# ML estimates for possibly hypothetical materials (not first-principles results)

CeSc7F12 (No. 6) by ML-r2SCAN+U -> rms band velocity at the Fermi level 1.47 ×10⁵ m/s
Au2Zn3Pb2 (No. 194) by ML-r2SCAN meta-GGA -> rms band velocity at the Fermi level 9.3 ×10⁵ m/s
Y2Hf4Zr9Pd9 (No. 123) by ML-r2SCAN meta-GGA -> rms band velocity at the Fermi level 3.63 ×10⁵ m/s
BaLa3As3S (No. 194) by ML-r2SCAN meta-GGA -> rms band velocity at the Fermi level 2.52 ×10⁵ m/s
Ba2Am(AcO3)2 (No. 12) by ML-r2SCAN meta-GGA -> rms band velocity at the Fermi level 1.62 ×10⁵ m/s
Ti4TaPt5 (No. 123) by ML-r2SCAN meta-GGA -> rms band velocity at the Fermi level 5.18 ×10⁵ m/s
V5GeZr4 (P4/mmm) by ML-r2SCAN meta-GGA -> rms band velocity at the Fermi level 2.38 ×10⁵ m/s
Ge2TmNi3O7 (No. 47) by ML-r2SCAN meta-GGA -> rms band velocity at the Fermi level 4.43 ×10⁵ m/s